formula	symmetry	method	absorption coefficient at 589 nm from direct transitions [per μm]
Ca2ZnHfS5	Cmc21	ML-r2SCAN+rVV10 shifted to the HSE06 gap	0.1
tetragonal WMn2TaO7	P4_2nm	ML-r2SCAN+U shifted to the HSE06 gap	1.4
monoclinic C3H5RbN4O3S	Pm	ML-r2SCAN+rVV10 shifted to the HSE06 gap	0.0
Rb3CuCl5	Ibam	ML-r2SCAN+rVV10 shifted to the HSE06 gap	0.0
orthorhombic CsRb2Cl3	Immm	ML-r2SCAN shifted to the HSE06 gap+SOC	0.0
monoclinic Cu2Si3Sn2GeO12	P2/c	ML-r2SCAN shifted to the HSE06 gap	0.0
tetragonal WBiNaTeO8	I-4	ML-r2SCAN shifted to the HSE06 gap	0.0
Hg2CdZnS4	P-42m	ML-r2SCAN+rVV10 shifted to the HSE06 gap	6.7
trigonal TiCaTeO6	P-31c	ML-r2SCAN shifted to the HSE06 gap	0.0
trigonal La2Te2P12PbS9I6	P-3m1	ML-r2SCAN+rVV10 shifted to the HSE06 gap	0.1
monoclinic AuSbOSe	P2_1	ML-r2SCAN shifted to the HSE06 gap	0.0
rhombohedral MnHg2Cs3Br9	R-3m	ML-r2SCAN+U+rVV10 shifted to the HSE06 gap	0.2
monoclinic YCsNaCl5	C2/c	ML-r2SCAN+rVV10 shifted to the HSE06 gap	0.0
K2NH	Pnma	ML-r2SCAN+rVV10 shifted to the HSE06 gap	0.0
rhombohedral RbBrO3	R3m	ML-r2SCAN shifted to the HSE06 gap	0.0
monoclinic AmCaKH6	P2_1/m	ML-r2SCAN shifted to the HSE06 gap	0.0
hexagonal VPdO4F	P-6c2	ML-r2SCAN+U shifted to the HSE06 gap	0.0
monoclinic K12Si5S2O22	P2_1	ML-r2SCAN shifted to the HSE06 gap	0.0
monoclinic Mg16I24Br7Cl	C2/m	ML-r2SCAN+rVV10 shifted to the HSE06 gap	0.0
hexagonal GaSi3C3N	P6_3mc	ML-r2SCAN shifted to the HSE06 gap	0.0
orthorhombic Nb2TaK3B6O18	Pmn2_1	ML-r2SCAN shifted to the HSE06 gap	0.0
monoclinic CuNa3I4	P2/m	ML-r2SCAN+rVV10 shifted to the HSE06 gap	0.0
Cs2B2S3O13	P21/c	ML-r2SCAN shifted to the HSE06 gap	0.0
rhombohedral SnCd3Br8	R-3m	ML-r2SCAN+U shifted to the HSE06 gap	0.0